Estimates, from a fitted model

# ML-estimated bulk modulus [GPa]; ML-estimated melting point [K]; ML-estimated thermal conductivity [W/(m K)]
ordered In0.125Ga0.875Sb: 56, 897, 8.9
monoclinic B3BrH8La2O6P6 [No. 14]: 27.4, 795, 1.88
cubic P6Sr [No. 221]: 31.2, 1015, 2.97
KGaTe2: 19.9, 1040, 1.27
Ca7Cr2Si3S16: 55, 1514, 1.16
Ni2Cl: 61, 1060, 16.7
Co2Ge2HfO8: 142, 1730, 2.79
Ge2K4O8Si: 48.0, 1269, 1.62
niobium subcarbide: 236, 2846, 37.6
NNaO4Si: 35.1, 752, 2.24
K0.99Cu0.01HoS2: 48.8, 1870, 3.17
Gd2Pt7Si3Ta: 191, 1868, 6.7
ScAgSe2: 61, 1408, 1.08
cubic AlO6ReSr2 [No. 225]: 185, 2106, 4.72
P5Se20Tm3Y2: 33.9, 1174, 1.49
dysprosium monoselenide: 84, 2468, 20.8
orthorhombic Fe5IO9Sr2 [No. 34]: 85, 1629, 2.91
SFRO: 174, 1838, 2.91
K1.57Na0.43MgC2O6: 55, 1032, 2.09
cubic Zr0.95Ti0.05C [No. 225]: 221, 3555, 30.4
Nd3O12Sr5: 105, 2008, 2.16
Zr0.03Si0.97O2: 44.3, 1565, 6.0
cubic Mg0.66Fe0.34O [No. 225]: 159, 2151, 8.6
BBrO: 11.6, 446, 4.61
B3H12La: 21.6, 584, 3.49
CsO7RhV2: 53, 1329, 2.25
HIn(GeS3)2: 23.3, 872, 1.43
AsNdSr: 45.8, 1822, 3.08
rhombohedral Ba3Mo0.5W0.5NbO8.5 [No. 166]: 82, 1744, 1.16
EuHg2Na3: 17.4, 652, 17.9
NbPrPt: 120, 1724, 9.1
Pt4Ta5: 274, 2376, 9.3